Estimated by a model fitted to DFT

## Fd-3m YNi2(110) on R-3m CuCrO2(1-102)
surrogate r2SCAN+rVV10 results
remark: this method failed a lab check: work of separation
work of separation per unit area: 2.17 J/m²

## CuAu(101) in contact with Pb-terminated PbTiO3(100) (tetragonal perovskite type)
surrogate r2SCAN+rVV10 results
remark: this method failed a lab check: a work of adhesion's change between two substrates
interface separation energy: 0.73 J/m²